Compound & Symmetry & Case & Theory & Work function [eV] \\
\hline
V2CrMn & No. 225 & (331) slab & ML-DFT (r2SCAN) & 4.10 \\
Zr6CoFe2 & P-62m & (10-10) surface & ML-DFT (r2SCAN) & 3.53 \\
MgNi4Zn5Ge2 & No. 74 & (110) slab & ML-r2SCAN+rVV10 & 4.34 \\
SbRe2Al2 & No. 139 & (114) slab & ML-DFT (r2SCAN) & 4.50 \\